Estimated by a model fitted to DFT

{"compound": "TiSi2 (010) [Cmcm]/orthorhombic GeAsSe (001) junction", "method": "estimated r²SCAN+rVV10", "remark": "this method failed a lab check: work of separation", "work of separation per unit area [J m⁻²]": 1.44}
{"compound": "cubic LaSn3 (100)/monoclinic MgWO4 (010) junction", "method": "estimated r²SCAN+rVV10", "remark": "this method failed a lab check: work of separation", "work of separation per unit area [J m⁻²]": 1.1}
{"compound": "cubic Rb2O (100)/rhombohedral NaHF2 (01-12) junction", "method": "estimated r²SCAN+rVV10", "work of separation per unit area [J m⁻²]": 0.22}
{"compound": "P42/mnm MoO2(100) on Fm-3m Ac(100)", "method": "estimated r²SCAN+rVV10", "work of separation per unit area [J m⁻²]": 2.66}
{"compound": "hexagonal Hf3Al3C5 (0001)/cubic MgAl2O4 (111) junction", "method": "estimated r²SCAN+rVV10", "remark": "this method failed a lab check: work of separation", "work of separation per unit area [J m⁻²]": 2.55}
{"compound": "trigonal Sb2Te (0001)/cubic V3Si (111) junction", "method": "estimated r²SCAN+rVV10", "work of separation per unit area [J m⁻²]": 2.71}
{"compound": "P6/mmm NbB2(0001) on Pm-3m RuAl(111)", "method": "estimated r²SCAN+rVV10", "work of separation per unit area [J m⁻²]": 5.23}
{"compound": "Pa-3 PtP2(100) on Cmcm AgCuS(010)", "method": "estimated r²SCAN+rVV10", "work of separation per unit area [J m⁻²]": 1.56}
{"compound": "CoAl(110) on La2SiO5(100) (X1 oxyorthosilicate structure)", "method": "estimated r²SCAN+rVV10", "remark": "this method failed a lab check: a work of adhesion's change between two substrates", "interface separation energy [J m⁻²]": 1.05}
{"compound": "rutile IrO2 (110)/bcc K (110) junction", "method": "estimated r²SCAN+rVV10", "work of separation per unit area [J m⁻²]": 1.87}
{"compound": "orthorhombic Y4C5 (110)/tetragonal CoPt (001) junction", "method": "estimated r²SCAN+rVV10", "work of separation per unit area [J m⁻²]": 3.07}
{"compound": "CuZn (110) in contact with B-terminated VB2 (0001) (aluminium diboride structure)", "method": "estimated r²SCAN+rVV10", "remark": "this method has passed no lab check, and failed one on pairs that react", "interface separation energy [J m⁻²]": 3.09}